Crystal	Space group	System	Theory	Remark	Result
a-Mg₀.₇Hf₀.₃O₁.₃ in contact with single-layer MoSe₂	-	-	ML-r2SCAN with hybrid band edges	a learned potential made the glass; this method failed a lab check	conduction band offset (barrier for electrons) 2.64 eV
crystalline Au₃V electrode on a-SiO₂	-	-	ML-r²SCAN	a learned potential made the glass	work of adhesion W_ad for rigid separation 0.44 J/m2
single-layer SnSe₂ in contact with NbS₂	-	-	ML-r2SCAN+rVV10 with HSE06 band edges	this method failed a lab check	Schottky barrier Φ_n 0.98 eV
TaOsS₄ (2L)	-	-	ML-r2SCAN+rVV10	this method failed a lab check	work of separation W_sep 0.362 J/m2
amorphous Si41Al32Ti27 oxynitride with 5% N	-	-	an ML model of a learned potential	-	specific mass 2.82 g/cc
rhombohedral Rb₈HBr₄F₃(101̄7) surface	R3̄m	from the bulk band edges	ML-HSE06	-	IP 4.73 eV
melt-quenched amorphous AlSrMgOxNy (Al:Sr:Mg = 79:14:7, O:N = 86:14)	-	-	ML-r²SCAN	a learned potential made the glass	energy of formation (E_form) -2.83 eV per atom
melt-quenched amorphous Nb₀.₇₆Hf₀.₁₈Te₀.₀₆O₂.₃₈	-	-	ML-r2SCAN+rVV10	a learned potential made the glass	tensile modulus 75 GPa
ScIn₃ on a Ge(110) substrate	-	-	ML-r2SCAN with HSE06 band edges	this method failed a lab check	Schottky barrier Φ_n 0.45 eV
trigonal Bi₂In₄S₉	P3̄c1	Ca(Bi), under the most favorable growth conditions for the defect	ML-r2SCAN with HSE06 band edges	further charges may be stable	formation energy ΔE_f with the Fermi level at the center of the bandgap 0.20 eV
crystalline Os on amorphous ZrO2	-	-	ML-r²SCAN	a learned potential made the glass; this method failed a lab check	WF_eff 4.56 eV
monoclinic Mg₃SeTe₂	Cc	-	ML-r²SCAN	-	κ_L (avg., isotopically pure, 300 K, r2SCAN-BTE) 9.1 W/mK
tetragonal CuAuGa₄	P4/mmm	-	ML-r²SCAN	-	electrical resistivity at 300 K 9.7 μΩ cm
orthorhombic Li₃Mg₃SbAs₂(010) surface	Imm2	from the bulk band edges	ML-HSE06	-	IP 4.23 eV
tetragonal MnNi₁₅Ge₄	P4/mmm	-	ML-r²SCAN	-	B_0 208 GPa
Pd₃Be electrode on a-HfO₂	-	-	ML-r²SCAN	a learned potential made the glass; this method failed a lab check	WF_eff 4.58 eV
orthorhombic CrAgAuGa	Imm2	-	ML-r²SCAN	-	ΔE_f -0.06 eV per atom
orthorhombic YMg₂Ag(010) surface	Cmcm	-	ML-r²SCAN	-	vacuum work function 3.12 eV
K2Rb2C6N2O5	Cm	-	ML-r2SCAN+rVV10	-	hole mass 13.6 m_0
monoclinic NaGa(CO₃)₂	C2/c	-	ML-r²SCAN	-	average electron effective mass 0.90 m_0
In₀.₀₆₂₅Al₀.₁₂₅Ga₀.₈₁₂₅As/GaAs, coherently strained to (001)-oriented GaAs₀.₆₈₇₅Sb₀.₃₁₂₅	-	-	ML-HSE06 + SOC	this method failed a lab check	valence band offset (In₀.₀₆₂₅Al₀.₁₂₅Ga₀.₈₁₂₅As relative to GaAs) -0.09 eV
trigonal Ta₆Nb₃VZn₂	P3̄	interchange of one Nb atom and one V atom, charge: 0	ML-r²SCAN	-	formation energy of a close antisite pair -0.14 eV
orthorhombic Mo₃C₂	Pnnm	-	ML-r²SCAN	-	estimated band-gap energy 0.00 eV
monoclinic Rb₂NbF₇	C2/c	-	ML-r²SCAN	-	static relative permittivity 7.2
monoclinic WO(P₂O₇)	P2₁/c	-	ML-HSE06	-	estimated band-gap energy 3.89 eV
trigonal CdGeTe₂	P3m1	-	ML-r²SCAN	-	optical dielectric constant calculated with r2SCAN 14.6
monoclinic Ga₁₂SbAs₄P₇(010) surface	Cm	-	ML-RPBE	-	energy of sulfur adsorption with the revised Perdew–Burke–Ernzerhof (RPBE) functional -0.09 eV
tetragonal Pt₅ZnAs(110) surface	P4/mmm	-	ML-r²SCAN	-	vacuum work function 5.02 eV
rhombohedral Sc₆ZnSn₂	R3̄c	-	ML-r²SCAN	-	estimated band-gap energy 0.00 eV
ScTi4N5	C2/m	-	ML-r2SCAN+rVV10	-	shear modulus 201 GPa
NiBi₂ on a ZnS(001) substrate	-	-	ML-r²SCAN	-	interface energy 0.63 J/m2
rhombohedral Cu₉Si₅(011̄5) surface	R3̄m	-	ML-r²SCAN	-	surface energy 0.95 J/m2